Provenance: each value below was estimated by a machine-learned model emulating the named method, and none was calculated or measured. Some random noise has been added.

As for a film of Sn(100) on GaN(10-10) (wurtzite structure) with a sheet density of 9.6e14 F atoms per cm² at the interface (remark: not checked against measurements), the work of adhesion (energy per area to part the interface into relaxed surfaces, leaving the impurity where the energy is lower) with estimated r2SCAN comes out at 1.4 J/m2.
Checked the estimated r2SCAN+rVV10 relaxed work of separation (impurity left on the energetically preferred surface) for the Al3Sc(111)/C49-type TiSi2(111) interface with 9.7 atoms/nm² of O (remark: this method has passed no lab check, and failed one on pairs that react) and got 0.8 J/m².
In the estimated r2SCAN description of an overlayer of Bi(0001) on MnP-type NiGe(011) with N impurities at 4.2e14 cm⁻² at the buried interface (remark: not checked against measurements), the relaxed film-substrate work of separation is 0.5 J/m2.
For the work of separation (relaxed, with the impurity staying on whichever surface gives the lower energy) for the Mo(110)/CaO(110) (rock salt structure) interface after the addition of 1.4e15 atoms/cm² of S (remark: this method failed a lab check: a work of adhesion's change between two substrates), the estimated r2SCAN+rVV10 value is about 1.1 J/m2.
System: an interface holding an amount of H equivalent to 2/3 ML between Rh(111) and rhombohedral perovskite-type LaAlO3(10-14) (remark: this method failed a lab check: a work of adhesion's change between two substrates); functional: estimated r2SCAN+rVV10; relaxed film-substrate work of separation: 0.9 J/m².
For the interfacial work of separation (both surfaces relaxed, impurity retained by the one that binds it more strongly) for the Cu(001)/SiC(11-20) (4H structure) stack with S at 0.88 monolayer coverage between the layers (remark: this method failed its lab check), the estimated r2SCAN+rVV10 value is 1.9 J/m².
